crystal, symmetry, system, functional, remark, result
Rb2MgCl4, I4/mmm, -, ML-DFT-r2SCAN, -, K0 23.1 GPa
Ba1 Li1 P1, "P6_3/mmc, no. 194", -, ML-r²SCAN and HSE06, -, static k value 22.4
B4 Er1 Fe1, "Pbam, no. 55", "single Fe ↔ B site swap, charge: 0", ML-DFT-r2SCAN, -, formation energy of a close antisite pair 3.53 eV
MgGeF6, R-3m, "(11-20) surface, from the bulk band edges", ML-DFT-r2SCAN, -, E_vac − E_VBM 11.13 eV
amorphous Sb45Ge22Se33, -, -, ML-r²SCAN+rVV10, a learned potential made the glass, energy of formation ΔEf -0.02 eV/atom
B15 P1 Se16, "Cm, no. 8", -, ML-DFT-r2SCAN, -, r2SCAN high-frequency relative permittivity 7.06
C10 Hf6 S5 Zr9, "P6_3/mmc, no. 194", -, ML-r²SCAN+D4, -, K0 196 GPa
As2 O4 S1, "P2_1/c, no. 14", 300 K, ML-DFT-r2SCAN, -, κL (isotopically pure) 1.22 W/(m K)